Estimates, from a fitted model

Columns: ML-estimated fundamental band gap [eV]; ML-estimated highest zone-centre phonon frequency [cm⁻¹]
AgRhGeS₄ is 1.36 410
monoclinic Sc₀.₃La₀.₇VO₄ (P2/c) is 3.20 890
MnPb₂S₄ is 1.05 340
Na₂Pt₀.₂₅Pd₀.₇₅Cl₄ is 1.71 350
AlHS₂ is 4.49 2000
CeTeBr is 1.89 170
Nd₀.₉₂Ho₀.₀₈P₃O₉ is 7.57 1300
orthorhombic CsSc₂AgS₄ (Cmcm) is 1.94 360
Dy₂Al₀.₃₃SbSe₀.₃S₄.₇ is 1.74 410
Zn₀.₉₆B₀.₀₄S is 3.58 430
PbNi₀.₉₂Fe₀.₀₈W₀.₀₂₈O₃ is 1.64 630
Be₀.₂₅Cu₆.₇₅GeSe₅I is 1.47 390
HfSbI is 0.54 200
Ba₂HfCu₂Se₅ is 1.29 220
Hf₀.₉₉Fe₀.₀₁S₂ is 2.01 330
Ba₃Ge₂Te₇ is 0.86 240